ML-r2SCAN+rVV10 gives amorphous SbTeS (atomic ratio Sb:Te:S = 57:7:36) (remark: a learned potential made the glass) a density of 5.01 g/cm³.
ML-r2SCAN+rVV10 with HSE06 band edges predicts that Pm-3m BaZrO3(110) on Amm2 BaTiO3(010) has a valence offset (film less substrate) of -0.15 eV.